| compound | symmetry | case | theory | remark | result |
|---|---|---|---|---|---|
| Tl(0001)–monolayer SnS interface | - | - | ML-r2SCAN+rVV10 with HSE06 band edges | this method failed a lab check | n-SBH 0.6 eV |
| Nb | Im-3m | dilute Sc solute | ML-r2SCAN meta-GGA | - | heat of solution ΔH$_{sol}$ from the pure element 0.6 eV |
| triclinic K$_8$Sr$_2$W$_4$ReO$_{20}$(AsO$_4$) | P1, #1 | - | ML-HSE06 hybrid DFT | - | predicted E$_g$ 4.4 eV |
| monoclinic Sc$_{12}$Bi$_6$SbSe$_5$ | C2, #5 | - | ML-r2SCAN meta-GGA | without LO-TO splitting | highest Γ-point phonon frequency 245 1/cm |